Within ML-HSE06 hybrid DFT, NbSnCrO6 in P4_2nm, no. 102 is found to have a predicted E_g (with SOC) of 3.52 eV. Within ML-r2SCAN meta-GGA, Y3Mg3Rh2Cu in P-62m is found to have a predicted E_g (with SOC) of 0.00 eV.